Q: What does ML-r2SCAN give for KRbZnInS₆ in #35?
A: The estimated band gap Eg is 2.05 eV.

Task: estimate the ML-HSE06 with spin–orbit coupling result for the AlₓGa₁₋ₓAs (x = 0.125)/ZnₓCd₁₋ₓSe (x = 0.3125) interface, coherently strained to (001)-oriented In₀.₄₉Ga₀.₅₁As (remark: this method failed a lab check).
Answer: valence-band offset (Al₀.₁₂₅Ga₀.₈₇₅As minus Zn₀.₃₁₂₅Cd₀.₆₈₇₅Se) 0.85 eV